We used a machine-learned model to estimate what the named method would give for every value below; these are not calculations or measurements. Some random noise has been added.

The surrogate r2SCAN data give the segregation energy for one nitrogen atom in place of a host Si atom at the interface between Cu$_3$Se$_2$ and silicon (110) (remark: an idealized interface) as -2.5 eV.
Using surrogate HSE06, we find that the stepwise interstitial binding energy for a complex of one vacancy and one N on adjoining lattice sites in diamond-cubic Ge (Fd-3m) after capturing a single gold interstitial (remark: all defects neutral) is 4.5 eV.
This section concerns one gold atom in an interstitial position trapped by a vacant site bordered by three In in substitutional positions in α-Ge, whose trap binding energy (last interstitial only, all species neutral, positive if trapped) in surrogate HSE06 is 3.3 eV.
For a system consisting of the Co–P complex (Co_Si–P_Si) in zinc-blende SiGe (ordered alloy structure), the surrogate HSE06 association energy for neutral defects (positive = bound) is about 1.3 eV.
The surrogate r2SCAN prediction for the relaxed adhesion energy (work per area to split the interface, minimized over which surface keeps the impurity) of the ruthenium (0001)/molybdenum mononitride (10$\bar{1}$0) (δ-MoN type) interface with 3.1 silicon atoms per square nanometre (remark: not checked against measurements) is 1.41 J m⁻².
With the surrogate r2SCAN+rVV10 functional, the relaxed adhesion energy (work per area to split the interface, minimized over which surface keeps the impurity) for the gold (001)/iridium monosilicide (011) (MnP type) boundary decorated with 1.1e15 atoms/cm² of oxygen (remark: this method has passed no lab check, and failed one on pairs that react) works out to about 0.7 J m⁻².
The short answer is that the surrogate HSE06 association energy (neutral pair from neutral constituents, energy cost of separating the pair) for H on N's site next to Ta on Ga's site in wurtzite GaN (P63mc) is 1.1 eV.
If you need the relaxed separation work for a film of ruthenium aluminide (110) on ruthenium diboride (210) (ruthenium diboride type) with boron at a dose of 2.6e14 cm^-2 at the interface (remark: this method has passed no lab check, and failed one on pairs that react), surrogate r2SCAN+rVV10 gives about 3.8 J m⁻².
The short answer is that the surrogate HSE06 sequential binding energy (energy with which the preformed neutral cluster holds one further neutral interstitial) for the Mo_i defect attached to a vacancy decorated with two P on adjacent substitutional sites in diamond-cubic Ge (Fd-3m) is 3.7 eV.
The surrogate HSE06 value of the association energy (neutral defects, positive = bound) for interstitial Li next to interstitial Ti in diamond cubic Si (Fd-3m) is about 1.1 eV.
The surrogate HSE06 prediction for the pairing energy for neutral defects (positive if bound) of As on O's site next to P on In's site in bixbyite In2O3 (Ia-3) is 1.7 eV.
Our surrogate HSE06 estimate of the complex binding energy for neutral defects (positive means attraction) for a pair made of gallium incorporated on the zinc sublattice and hydrogen incorporated on the tellurium sublattice in ZnTe is 1.24 eV.
